{"formula": "a-As71Te29", "xc": "ML-HSE", "remark": "a learned potential made the glass", "estimated gap without tail states [eV]": 1.44}
{"formula": "a-Si8As49Te11Se32", "xc": "ML-r2SCAN+D3", "remark": "a learned potential made the glass", "estimated gap without tail states [eV]": 1.49}
{"formula": "amorphous As91Mg9 oxide", "xc": "ML-r²SCAN", "remark": "a learned potential made the glass", "estimated gap with tail states [eV]": 3.16}
{"formula": "amorphous Si81Mg19 oxynitride with 30% N", "xc": "ML-HSE", "remark": "a learned potential made the glass", "estimated gap with tail states [eV]": 4.53}